| crystal | space group | case | method | remark | transition level above valence band (+1/0) [eV] |
|---|---|---|---|---|---|
| Ba6TeS5 | C2/m | vacant Te site (VTe) | ML-DD-RSH-CAM | further charges may be stable | 3.13 |
| GaHg2AgS4 | I-42m | Pr dopant on a Ga site (PrGa) | ML-r2SCAN with HSE06 band edges | further charges may be stable; 4f levels left out | 0.30 |